Estimated by a model fitted to DFT

Ti3AlC (100) [Pm-3m] on top of YSe (100) [Fm-3m] by ML-predicted r2SCAN+rVV10 → work of separation 2.26 J/m²
LaRu2 (111) [Fd-3m] on top of K2Se (111) [Fm-3m] by ML-predicted r2SCAN+rVV10 (remark: this method failed a lab check: work of separation) → work of separation 0.98 J/m²
Al (111) [Fm-3m] on top of TiSi2 (010) [Cmcm] by ML-predicted r2SCAN+rVV10 → work of separation 2.93 J/m²
Ta2Ni (110) [I4/mcm] on top of ScAl3 (111) [Pm-3m] by ML-predicted r2SCAN+rVV10 → work of separation 4.47 J/m²